Estimated by a model fitted to DFT

1. θ-Al2O3 (space group C2/m), Cl on O's site next to Li on Al's site: ML-estimated HSE06 complex binding energy (energy cost of separating the pair) for Cl_O⁺¹ + Li_Al⁺¹ → (Cl_O–Li_Al)⁺² 1.32 eV
2. 4H-silicon carbide, complex formed by lithium in an interstitial position and oxygen in an interstitial position (Li_i–O_i): estimated HSE06 complex binding energy (energy cost of separating the pair) for Li_i⁺¹ + O_i⁻² → (Li_i–O_i)⁻¹ 1.77 eV
3. Cu2O (space group Pn-3m), Fe on Cu's site next to Mg on Cu's site: ML-HSE06 complex binding energy (energy cost of separating the pair) for neutral defects 0.48 eV
4. α-quartz SiO2 (space group P3221), As on O's site next to interstitial Na: ML-HSE06 complex binding energy (energy cost of separating the pair) for neutral defects 4.89 eV
5. monoclinic gallium oxide, complex formed by indium on the gallium site and selenium on the oxygen site (In_Ga–Se_O): ML-predicted HSE06 complex binding energy (energy cost of separating the pair) for Fermi level at the host's own trapped hole's level -0.13 eV
6. monoclinic hafnium oxide, complex formed by scandium on the hafnium site and beryllium in an interstitial position (Sc_Hf–Be_i): surrogate HSE06 complex binding energy (energy cost of separating the pair) for Fermi energy at mid-gap 0.88 eV
7. rutile germanium dioxide (space group P42/mnm, #136), complex formed by silver on the germanium site and a germanium vacancy (Ag_Ge–V_Ge): ML-estimated HSE06 complex binding energy (energy cost of separating the pair) for Fermi energy at the valence band edge 2.19 eV
8. wurtzite GaN (space group P63mc), Si on Ga's site next to W on Ga's site: ML-estimated HSE06 complex binding energy (energy cost of separating the pair) for Fermi energy at mid-gap -0.67 eV
9. IGZO (space group P2/m, #10), complex formed by beryllium on the indium site and tungsten on the indium site (Be_In–W_In), ordered alloy phase: estimated HSE06 complex binding energy (energy cost of separating the pair) for neutral defects 2.74 eV
10. m-zirconia, complex formed by a zirconium vacancy and copper in an interstitial position (V_Zr–Cu_i): estimated HSE06 complex binding energy (energy cost of separating the pair) for Fermi energy at mid-gap 3.69 eV
11. diamond cubic Si (space group Fd-3m), Ge on Si's site next to Pd on Si's site: ML-HSE06 complex binding energy (energy cost of separating the pair) for Fermi energy at mid-gap 0.1 eV
12. h-boron nitride (space group P63/mmc, #194), complex formed by aluminum on the boron site and strontium on the boron site (Al_B–Sr_B): ML-HSE06 complex binding energy (energy cost of separating the pair) for Al_B⁰ + Sr_B⁰ → (Al_B–Sr_B)⁰ 0.89 eV
13. zinc-blende GaAs (space group F-43m), C on As's site next to interstitial Cl: ML-estimated HSE06 complex binding energy (energy cost of separating the pair) for C_As⁻¹ + Cl_i⁰ → (C_As–Cl_i)⁻¹ 0.45 eV
14. zincblende indium phosphide (space group F-43m, #216), complex formed by nitrogen on the phosphorus site and iron in an interstitial position (N_P–Fe_i): estimated HSE06 complex binding energy (energy cost of separating the pair) for neutral defects 0.23 eV
15. zincblende SiGe, complex formed by indium on the germanium site and magnesium on the silicon site (In_Ge–Mg_Si), ordered alloy phase: surrogate HSE06 complex binding energy (energy cost of separating the pair) for Fermi energy at the conduction band edge -0.97 eV
16. wurtzite AlN (space group P63mc), Ge on Al's site next to W on Al's site: estimated HSE06 complex binding energy (energy cost of separating the pair) for Ge_Al⁻¹ + W_Al⁻¹ → (Ge_Al–W_Al)⁻² 0.6 eV